Calculated results with some random noise added

crystal  space group  case  method  remark  result
alpha-quartz SiO2  P3_221, no. 154  Al_Si-H_i associate  approximate HSE06  -  binding energy of the complex (positive if bound) for neutral defects 6.4 eV
B4 ZnO  -  Ag_Zn-N_O associate  approximate HSE06  -  binding energy of the complex (positive if bound) for Ag_Zn^{×} + N_O^{×} -> (Ag_Zn–N_O)^{×} 0.89 eV
fluorite CaF2  -  Y_Ca-Va_Ca associate  approximate HSE06  -  binding energy of the complex (positive if bound) for Y_Ca^{•} + Va_Ca′′ -> (Y_Ca–Va_Ca)′ 1.04 eV
h-BN  -  Si_B-Va_B associate  approximate HSE06  v_B can rearrange into a lower defect  binding energy of the complex (positive if bound) for Si_B^{•} + Va_B′ -> (Si_B–Va_B)^{×} 2.56 eV
diamond cubic Si  -  H_i-H_i associate  approximate HSE06  -  binding energy of the complex (positive if bound) for neutral defects 2.24 eV
rhombohedral LaAlO3  R-3c  Mg on Al's site next to a vacancy of Al  approximate HSE06  the host may rearrange around Mg_Al–v_Al(+2); the host may rearrange around v_Al(+2); a lower state of v_Al(+2) may be missing  binding energy of the complex (positive if bound) for Mg_Al^{×} + Va_Al^{••} -> (Mg_Al–Va_Al)^{••} 1 eV
HfZrO4  Pc, no. 7  Ti_Hf-Y_Zr associate, an ordered alloy  approximate HSE06  -  binding energy of the complex (positive if bound) for Ti_Hf′′ + Y_Zr′ -> (Ti_Hf–Y_Zr)′′′ -0.34 eV
bixbyite In2O3  Ia-3  Sn on In's site next to a vacancy of In  approximate HSE06  the host may rearrange around Sn_In–v_In(+2); the host may rearrange around v_In(+1)  binding energy of the complex (positive if bound) for Sn_In^{•} + Va_In^{•} -> (Sn_In–Va_In)^{••} 0.48 eV
sphalerite-type CdTe  -  Ag_Cd-Na_Cd associate  approximate HSE06  -  binding energy of the complex (positive if bound) for neutral defects 0.88 eV
wurtzite AlN  -  Li_Al-O_N associate  approximate HSE06  -  binding energy of the complex (positive if bound) for neutral defects 5.66 eV
monoclinic Ga2O3  -  N_O-Si_Ga associate  approximate HSE06  -  binding energy of the complex (positive if bound) for neutral defects 1.81 eV
4H-SiC  -  F_C-Va_Si associate  approximate HSE06  v_Si can rearrange into a lower defect  binding energy of the complex (positive if bound) for F_C^{×} + Va_Si′′′ -> (F_C–Va_Si)′′′ 4.68 eV
zinc-blende AlAs  F-43m  C on As's site next to interstitial H  approximate HSE06  -  binding energy of the complex (positive if bound) for Fermi energy at the valence band edge 1.53 eV
monoclinic HfO2  -  Va_Hf-Va_O associate  approximate HSE06  v_Hf(-4) may not be converged  binding energy of the complex (positive if bound) for Va_Hf′′′′ + Va_O^{•} -> (Va_Hf–Va_O)′′′ 1.83 eV
zinc-blende InP  -  Mg_In-Si_In associate  approximate HSE06  -  binding energy of the complex (positive if bound) for neutral defects 1.8 eV
alpha-Al2O3  R-3c, no. 167  Cl_O-Zn_Al associate  approximate HSE06  -  binding energy of the complex (positive if bound) for Fermi energy at the valence band edge 0.9 eV
rock-salt MgO  -  Sc_Mg-Ti_Mg associate  approximate HSE06  -  binding energy of the complex (positive if bound) for neutral defects 0.4 eV
monoclinic ZrO2  P2_1/c, no. 14  Cl_O-Hf_Zr associate  approximate HSE06  -  binding energy of the complex (positive if bound) for Cl_O^{×} + Hf_Zr^{×} -> (Cl_O–Hf_Zr)^{×} 0.15 eV
wurtzite GaN  P63mc  Ca on Ga's site next to Zn on Ga's site  approximate HSE06  the host may rearrange around Ca_Ga–Zn_Ga(+1)  binding energy of the complex (positive if bound) for Fermi energy at the valence band edge 1.39 eV
HfSiO4  I41/amd  Ti on Hf's site next to a vacancy of Hf  approximate HSE06  -  binding energy of the complex (positive if bound) for Ti_Hf^{×} + Va_Hf^{×} -> (Ti_Hf–Va_Hf)^{×} 0.09 eV
bixbyite Y2O3  -  Hf_Y-Hf_Y associate  approximate HSE06  -  binding energy of the complex (positive if bound) for Hf_Y^{×} + Hf_Y^{•} -> (Hf_Y–Hf_Y)^{•} -0.02 eV
alpha-quartz GeO2  P3_121, no. 152  Hf_Ge-Si_Ge associate  approximate HSE06  -  binding energy of the complex (positive if bound) for Hf_Ge^{×} + Si_Ge^{×} -> (Hf_Ge–Si_Ge)^{×} 0.34 eV
ZrSiO4  I41/amd  Al on Si's site next to Al on Si's site  approximate HSE06  -  binding energy of the complex (positive if bound) for Fermi level at the host's own trapped electron's level -0.23 eV
zinc-blende GaP  F-43m, no. 216  S_P-Va_P associate  approximate HSE06  S_P–v_P can rearrange into a lower defect; v_P can rearrange into a lower defect  binding energy of the complex (positive if bound) for S_P^{•} + Va_P^{•} -> (S_P–Va_P)^{••} -0.25 eV
hexagonal La2O3  P-3m1, no. 164  Hf_La-Si_La associate  approximate HSE06  the host may rearrange around Hf_La–Si_La(0)  binding energy of the complex (positive if bound) for Hf_La^{•} + Si_La′ -> (Hf_La–Si_La)^{×} 0.81 eV